Tl₂NpScS₄ [P2/m, #10] / ML-r2SCAN+rVV10 / distance to the next conduction band of its spin: 0.05 eV
Sr₂Pb₃O₈ [P6₃mc, #186], temperature: 300 K / ML-r2SCAN / heat capacity weighted anharmonic linewidth percent of frequency: 2.61
K₂CdSnS₄ [I-42m, #121], (001) slab, from the bulk band edges / ML-HSE06 / electron affinity: 1.85 eV
Ba₂MgRh₄Ge₃ [P-4m2, #115] / ML-r2SCAN / resistivity times mean free path along best axis: 17.5 ×10⁻¹⁶ Ω m²
BaCo(CO₃)₂ [P-1, #2] / ML-r2SCAN+U / mean phonon frequency: 530 cm-1
Sc2Be18SiNi6 [P4/nmm] / ML-r2SCAN+rVV10 / volume: 9.30 Å³ per atom
Sc₄Pd₂Pt [R-3m, #166] / ML-r2SCAN / formation energy with spin-orbit coupling: -0.87 eV/atom
CaO [P63/mmc], neutral O vacancy, O-rich / ML-r2SCAN / unrelaxed formation energy: 7.0 eV
La12Ni6Ir2PdRh3 [Cm] / ML-r2SCAN / elastic constant (C33): 87 GPa
cadmium metasilicate [R-3, #148], V_{Cd} center, growth conditions giving the lowest defect formation energy / ML-r2SCAN with HSE06 band edges (remark: further charges may be stable) / formation energy with Fermi level at valence band top (charge 0): 3.96 eV
Fr₃La₂YSe₆ [C2/m, #12] / ML-r2SCAN+rVV10 / formation energy with spin-orbit coupling: -2.03 eV/atom
KFeGe₃O₈ [P-1, #2] / ML-r2SCANh / density: 3.84 g/cm³
K₂LiCrH₆ [P-3m1, #164] / ML-r2SCAN shifted to the HSE06 gap / birefringence at 589 nm: 0.026
BaC₆S [R3c, #161] / ML-r2SCAN, of the electrons alone, at long wavelengths / refractive index: 2.07
HgBeS2 [Pna21], N on S's site, in the growth that favours it most / ML-r2SCAN with HSE06 band edges (remark: further charges may be stable) / formation energy with Fermi level at valence band top (charge -1): 4.01 eV
Zr₂Ag₂SnBaAs₂ [P-4m2, #115] / ML-r2SCAN / reflectance (650 nm): 42.8 %
CdSe/InP₀.₄₃₇₅As₀.₅₆₂₅ heterostructure on a (001) GaAs substrate / ML-HSE06 + SOC / predicted second layer's gap: 0.81 eV
silicon(IV) sulfide [P2₁/c, #14], Ti_{Si} center / ML-r2SCAN with HSE06 band edges (remark: further charges may be stable) / transition level below conduction band (0/-1): 1.09 eV
Pu3HfZn10InPd8 [P1] / ML-r2SCAN / spin polarisation at Fermi level: 22 %
Dy₃CrFeRhS₁₀ [Fdd2, #43] / ML-r2SCAN (remark: 4f moments left out) / lead of parallel spins over the best other order: -36 meV per magnetic atom
Li₄Gd₃Mg₃Ni [P-3m1, #164] / ML-r2SCAN / interband ε2 (3 eV): 7.62
LiCrO(AsO₄) [P-1, #2], temperature: 300 K / ML-r2SCAN+U / median lifetime (heat carriers): 4.2 ps
Ag₄ZnGe₂S₇ [Cc, #9] / ML-r2SCAN / largest longitudinal d: 9.0 pC/N
C₂₀H₈Cl₁₂Sc₂O₈Ni₂ [P-1, #2] / ML-r2SCAN+rVV10 / distance to the next conduction band of its spin: 0.09 eV